Ca6InSi (calcium indium silicide) (I4/mmm) / ML-r2SCAN / rms Fermi velocity ⟨v_F²⟩^(1/2): 4.56 ×10⁵ m/s
Ta-Ni-Pd compound Ta2NiPd6 (C2/m) / ML-r2SCAN / rms Fermi velocity ⟨v_F²⟩^(1/2): 3.45 ×10⁵ m/s